| crystal | symmetry | case | functional | surface energy [J/m²] |
|---|---|---|---|---|
| monoclinic Sr2TeO3F4 (110) | Cc | - | ML-r2SCAN meta-GGA | 0.60 |
| cubic Ga4Pt (211) | Im-3m | - | ML-r2SCAN meta-GGA | 0.88 |
| orthorhombic Co5Al3Ge10Sb2 (100) | Fmm2 | - | ML-r2SCAN meta-GGA | 1.01 |
| tetragonal Cu6CaSi2 (201) | P4/mmm | - | ML-r2SCAN meta-GGA | 1.36 |
| cubic La2O3 (110) | I-43d | - | ML-r2SCAN meta-GGA | 0.87 |
| orthorhombic Ba4As2S (102) | Pnma | - | ML-r²SCAN+rVV10 | 0.62 |
| tetragonal In3Pd12Zr (112) | P4/mmm | - | ML-DFT (PBEsol) | 1.62 |
| Sr2BaTeS2 | P3m1 | (01-13) surface | ML-r2SCAN meta-GGA | 0.50 |
| orthorhombic CrSc2HfSi2 (111) | Pmm2 | - | ML-r2SCAN meta-GGA | 1.71 |
| rhombohedral PdNiSr3O6 (10-11) | R-3c | - | ML-r2SCAN meta-GGA | 1.31 |
| monoclinic ScFeLa2O6 (20-1) | P2_1/c | - | ML-r²SCAN+U | 1.31 |
| monoclinic TaCoBaO5 (021) | C2/c | - | ML-r²SCAN+U | 0.89 |
| trigonal AlLiP (0001) | P-3m1 | - | ML-r2SCAN meta-GGA | 0.27 |
| hexagonal MgTe (11-24) | P6_3/mmc | - | ML-r²SCAN+rVV10 | 0.56 |
| monoclinic OsV15B16 (20-1) | Pm | - | ML-r2SCAN meta-GGA | 3.47 |
| monoclinic Bi2W3O16Te2 (10-1) | C2/c | - | ML-r2SCAN meta-GGA | 0.46 |